{"compound": "Te61Ge29Si10 glass", "method": "ML-r²SCAN", "remark": "a learned potential made the glass", "total dielectric constant (electronic + ionic)": 20.9}
{"compound": "monoclinic Cs5La2Gd3Zn2Cd3Se15", "space_group": "#5", "method": "ML-r²SCAN+rVV10", "bulk modulus [GPa]": 31.4}
{"compound": "fcc metallic silver", "system": "dilute Cu impurity", "method": "ML-r²SCAN", "solution enthalpy referenced to the pure solute element [eV]": 0.42}
{"compound": "rhombohedral bismuth iron oxide", "space_group": "#161", "method": "ML-r²SCAN", "αV/3 at 300 K [×10⁻⁶ K⁻¹]": 9.0}
{"compound": "BaSrB2O5", "space_group": "P21/c", "system": "neutral O vacancy, O-rich", "method": "ML-r²SCAN", "defect formation enthalpy ΔHf [eV]": 6.09}
{"compound": "monoclinic strontium nitride hydride", "space_group": "#14", "method": "ML-r²SCAN", "mh* [m_e]": 6.6}
{"compound": "orthorhombic calcium indium sulfide", "space_group": "#66", "system": "point defect Zn_Ca, in the growth limit that most favours this defect", "method": "ML-r²SCAN with HSE06 band edges", "remark": "further charges may be stable", "defect formation energy with EF halfway between the VBM and CBM [eV]": 1.18}
{"compound": "monoclinic Yb2Dy4Fe3Si6", "space_group": "#12", "method": "ML-r²SCAN", "bulk modulus [GPa]": 82}
{"compound": "cubic LuFe(110) surface", "space_group": "#221", "method": "ML-RPBE", "adsorption energy of atomic oxygen at the GGA-RPBE level [eV]": -2.32}
{"compound": "amorphous SiO2/HfO2 gate stack with 75% Nb–25% Ti oxide dipole layer", "method": "ML-r²SCAN", "remark": "a learned potential made the glass; this method failed a lab check; the HfO2 is largely crystalline", "Vt shift [V]": -0.199}
{"compound": "glassy Ca79In21", "method": "ML-r²SCAN with HSE06's shift", "remark": "a learned potential made the glass; this method failed a lab check", "estimated Tauc bandgap Eg [eV]": 2.04}
{"compound": "tetragonal SrLa2Al2O7", "space_group": "#139", "system": "point defect Y_Sr, in the growth limit that most favours this defect", "method": "ML-r²SCAN with HSE06 band edges", "remark": "further charges may be stable", "defect formation energy with EF halfway between the VBM and CBM [eV]": -0.95}
{"compound": "cubic V6SnP(201) surface", "space_group": "#200", "method": "ML-r²SCAN", "work function Φ [eV]": 4.23}
{"compound": "tetragonal Ce3Si6N11", "space_group": "#100", "system": "point defect V_N[0], N-rich", "method": "ML-r²SCAN", "defect formation enthalpy ΔHf [eV]": 4.17}
{"compound": "triclinic magnesium metavanadate", "space_group": "#2", "system": "Mg vacancy hopping, ion charge: 2, path: the easiest", "method": "ML-r²SCAN on a learned potential's paths", "diffusion barrier [eV]": 1.19}
{"compound": "cubic Hf2CoGe(110) surface", "space_group": "#225", "method": "ML-r²SCAN+rVV10", "surface energy γ [J/m^2]": 1.74}
{"compound": "tetragonal BaAu3GaS4", "space_group": "#142", "system": "point defect V_Ga, in the growth limit that most favours this defect", "method": "ML-r²SCAN+rVV10 with HSE06 band edges", "remark": "further charges may be stable", "defect formation energy with EF halfway between the VBM and CBM [eV]": 1.66}
{"compound": "SiO2–SrO–Y2O3 glass (68.5 mol% SiO2, 21 mol% SrO, 10.5 mol% Y2O3)", "method": "ML-r²SCAN with HSE06's shift", "remark": "a learned potential made the glass; this method failed a lab check", "estimated Tauc bandgap Eg [eV]": 6.45}
{"compound": "VP/AlN(0001) interface", "method": "ML-r²SCAN with HSE06 band edges", "remark": "this method failed a lab check", "n-type barrier height [eV]": 2.70}
{"compound": "β-ThCl4(001) deposited on cubic SrTiO3(100), coincidence cell 2", "method": "ML-r²SCAN+rVV10 with HSE06 band edges", "valence band offset (ThCl4 relative to SrTiO3) [eV]": 0.16}
{"compound": "AuGa/c-BN(110) interface", "method": "ML-r²SCAN", "energy per unit interface area [J/m^2]": 3.61}
{"compound": "Ni12Sb3As2", "space_group": "P2/m", "system": "(111) surface", "method": "ML-r²SCAN+rVV10", "surface energy γ [J/m^2]": 1.42}
{"compound": "monoclinic Rh6Ir4Zn2Au7Al", "space_group": "#12", "method": "ML-GGA-PBEsol", "G [GPa]": 67}
{"compound": "C6H11N2O4P", "space_group": "C2221", "method": "ML-r²SCAN+rVV10", "electron band mass [m_e]": 5.7}